Surrogate-model predictions

{"compound": "Ru(10-10) on a BaNbO3(100) substrate", "method": "estimated r2SCAN+rVV10", "interfacial work of separation [J/m2]": 3.04}
{"compound": "NdPt2(110) on a Sb2Te(0001) substrate", "method": "estimated r2SCAN+rVV10", "interfacial work of separation [J/m2]": 1.72}
{"compound": "ZrGe2(010) on a TmOI(001) substrate", "method": "estimated r2SCAN+rVV10", "remark": "this method failed a lab check: work of separation", "interfacial work of separation [J/m2]": 0.87}
{"compound": "P63/mmc Zr(0001) on P21/c NdCuS2(001)", "method": "estimated r2SCAN+rVV10", "remark": "this method failed a lab check: work of separation", "interfacial work of separation [J/m2]": 2.28}
{"compound": "NiSi2(111) on a NbTe2(20-1) substrate", "method": "estimated r2SCAN+rVV10", "interfacial work of separation [J/m2]": 0.81}
{"compound": "Al(110) on a ScSi(010) substrate", "method": "estimated r2SCAN+rVV10", "interfacial work of separation [J/m2]": 2.16}
{"compound": "P4/mbm Nb3Si2(111) on Cmc21 Mg2PN3(100)", "method": "estimated r2SCAN+rVV10", "remark": "this method failed a lab check: work of separation", "interfacial work of separation [J/m2]": 1.79}
{"compound": "SrCuAs(11-20) on a Sb2TeSe2(0001) substrate", "method": "estimated r2SCAN+rVV10", "interfacial work of separation [J/m2]": 0.6}
{"compound": "Na3PaF8(110) on a MoO3(100) substrate", "method": "estimated r2SCAN+rVV10", "interfacial work of separation [J/m2]": 0.24}
{"compound": "Pt(111) on a V2MoO8(010) substrate", "method": "estimated r2SCAN+rVV10", "remark": "this method failed a lab check: work of separation", "interfacial work of separation [J/m2]": 1.25}
{"compound": "cubic CdS(110) on a cubic C(110) substrate", "method": "estimated r2SCAN+rVV10", "interfacial work of separation [J/m2]": 1.14}
{"compound": "HfTe3(001) on a CuGaO2(01-12) substrate", "method": "estimated r2SCAN+rVV10", "remark": "this method failed a lab check: work of separation", "interfacial work of separation [J/m2]": 0.5}
{"compound": "Pmmn Cu3Sn(100) on P4/mmm PdHg(101)", "method": "estimated r2SCAN+rVV10", "interfacial work of separation [J/m2]": 2.18}
{"compound": "cubic GeTe(110) on an AgAlSe2(101) substrate", "method": "estimated r2SCAN+rVV10", "interfacial work of separation [J/m2]": 0.44}
{"compound": "RbAu(110) on a Ba3MgNb2O9(10-12) substrate", "method": "estimated r2SCAN+rVV10", "interfacial work of separation [J/m2]": 0.78}
{"compound": "NdPdBi(110) on a Sb2Se3(100) substrate", "method": "estimated r2SCAN+rVV10", "interfacial work of separation [J/m2]": 0.96}